Calculated results with some random noise added

zinc-blende InP (F-43m), Si at a site normally held by In in the first coordination shell of O substituting for P
functional: approximate HSE06
E(+2/0) − E_VBM: 0.36 eV

monoclinic Ga2O3, N in place of one O atom paired with Si substituting for Ga
functional: approximate HSE06
defect-pair binding energy for N_O(+1) + Si_Ga(+1) → N_O–Si_Ga(+2): -1.03 eV

monoclinic HfO2 (P21/c), nearest-neighbor pair of an Y atom occupying a Hf site and substitutional Ba on the Hf sublattice
functional: approximate HSE06
remark: the host may rearrange around Ba_Hf–Y_Hf(+2); Ba_Hf–Y_Hf(0) has rearranged away from the named sites; the host may rearrange around Ba_Hf–Y_Hf(0)
transition level above valence band (+2/0): -0.12 eV

diamond cubic Si, palladium at a silicon site paired with a hydrogen interstitial
functional: approximate HSE06
pair binding energy at total charge 0: 1.48 eV

α-quartz GeO2, complex of Al substituting for Ge and Si on the Ge site
functional: approximate HSE06
ε(0/-1) measured down from the conduction band edge: 3.93 eV

alpha-quartz SiO2, interstitial K
functional: approximate HSE06
remark: the host may rearrange around K_i(-1)
position of the +1/-1 level above the VBM: 6.73 eV

α-Al2O3, H_i-O_i pair
functional: approximate HSE06
ε(+2/+1) − E_V: 0.88 eV

orthorhombic Si2N2O, empty Si lattice site directly beside F substituting for O
functional: approximate HSE06
remark: the host may rearrange around F_O–v_Si(+1); a lower state of v_Si(+1) may be missing; v_Si can rearrange into a lower defect
binding energy (Fermi level at the valence band's top): 2.1 eV